Formula & Symmetry & Method & Estimated band gap [eV] \\
\hline
Ba9Cu8Ag4Sn6P14 & No. 164 & ML-DFT-HSE06 & 0.00 \\
LuHf2Pt3Sn2Sb & I-4m2 & ML-HSE06 with spin-orbit coupling & 0.89 \\
HfWMo2N6 & No. 63 & ML-DFT-HSE06 & 0.21 \\
Y8CdTe3O3 & No. 166 & ML-DFT-HSE06 & 0.00 \\
Zn15ReO16 & Cm & ML-DFT-HSE06 & 0.57 \\
Bi2Ir3Se24I15Cl2 & No. 9 & ML-DFT-HSE06 & 1.62 \\
BaSnO2 & No. 6 & ML-DFT-HSE06 & 1.70 \\
RbKTl2Po4 & P2/m & ML-DFT-HSE06 & 0.00 \\
Sr2CaTa6O18 & No. 12 & ML-DFT-HSE06 & 4.51 \\
ZrSn2O6 & No. 136 & ML-DFT-HSE06 & 3.96 \\
Ta6GeSb & No. 200 & ML-DFT-HSE06 & 0.00 \\
potassium manganate(VII) & No. 62 & ML-DFT-HSE06 & 3.42 \\
C14H11GdN2O11 & P-1 & ML-DFT-HSE06 & 3.79 \\
LiSb(PO4)2 & No. 12 & ML-DFT-HSE06 & 4.51 \\
Tl2FePtO6 & No. 12 & ML-DFT-HSE06 & 0.00 \\
Li2Sr(SO4)2 & R-3m & ML-DFT-HSE06 & 7.95 \\